Surrogate-model predictions

## m-hafnium dioxide, W-Ni pair (W_Hf–Ni_i)
ML-estimated HSE06 results
association energy ((W_Hf-Ni_i)¹⁺ from W_Hf¹⁺ + Ni_i⁰, energy cost of separating the pair): 0.56 eV

## beta-Si3N4 in P63/m, B on Si's site next to P on N's site
surrogate HSE06 results
association energy ((B_Si-P_N)²⁺ from B_Si⁰ + P_N²⁺, energy cost of separating the pair): 2.86 eV

## IGZO in P2/m, monoclinic, Mn-Sn pair (Mn_In–Sn_Ga), ordered mixed crystal
ML-predicted HSE06 results
association energy (p-type limit, EF = Ev, energy cost of separating the pair): -0.51 eV

## β-silicon carbide, Sn-O pair (Sn_Si–O_i)
ML-estimated HSE06 results
association energy (n-type limit, EF = Ec, energy cost of separating the pair): -0.18 eV

## silicon, Be-Si pair (Be_i–Si_i)
ML-HSE06 results
association energy (neutral defects, energy cost of separating the pair): 2.11 eV

## monoclinic zirconium oxide, Ba-Co pair (Ba_Zr–Co_i)
ML-predicted HSE06 results
association energy ((Ba_Zr-Co_i)¹⁺ from Ba_Zr¹⁻ + Co_i²⁺, energy cost of separating the pair): 1.34 eV

## low quartz (silicon dioxide), B-O pair (B_Si–O_i)
estimated HSE06 results
association energy (neutral defects, energy cost of separating the pair): 1.99 eV

## zinc telluride, vacancy-vacancy pair (Va_Zn–Va_Zn)
estimated HSE06 results
association energy ((Va_Zn-Va_Zn)²⁻ from Va_Zn¹⁻ + Va_Zn¹⁻, energy cost of separating the pair): 0.39 eV

## antiferrodistortive strontium titanium oxide, B-Cd pair (B_Ti–Cd_Ti)
ML-estimated HSE06 results
association energy ((B_Ti-Cd_Ti)¹⁻ from B_Ti¹⁻ + Cd_Ti⁰, energy cost of separating the pair): 0.61 eV

## Si2N2O in Cmc21, P on N's site next to Te on O's site
surrogate HSE06 results
association energy ((P_N-Te_O)⁰ from P_N⁰ + Te_O⁰, energy cost of separating the pair): 0.28 eV

## β-gallia in C2/m, monoclinic, Li-Ni pair (Li_Ga–Ni_i)
ML-predicted HSE06 results
association energy (neutral defects, energy cost of separating the pair): 5.77 eV

## rhombohedral perovskite lanthanum aluminum oxide, Re-vacancy pair (Re_La–Va_Al)
ML-HSE06 results
association energy ((Re_La-Va_Al)⁴⁻ from Re_La¹⁻ + Va_Al³⁻, energy cost of separating the pair): -0.16 eV

## gallium(III) phosphide, As-Be pair (As_Ga–Be_i)
ML-HSE06 results
association energy ((As_Ga-Be_i)⁰ from As_Ga⁰ + Be_i⁰, energy cost of separating the pair): 0.9 eV

## hexagonal lanthanum(III) oxide, C-Hf pair (C_La–Hf_La)
surrogate HSE06 results
association energy ((C_La-Hf_La)²⁺ from C_La¹⁺ + Hf_La¹⁺, energy cost of separating the pair): 0.64 eV

## bixbyite indium sesquioxide, Hf-Ni pair (Hf_In–Ni_i)
estimated HSE06 results
association energy (n-type limit, EF = Ec, energy cost of separating the pair): 0.03 eV

## gallium(III) nitride, F-Ga pair (F_N–Ga_i)
surrogate HSE06 results
association energy ((F_N-Ga_i)¹⁻ from F_N⁰ + Ga_i¹⁺ + 2 e⁻, energy cost of separating the pair): 2.03 eV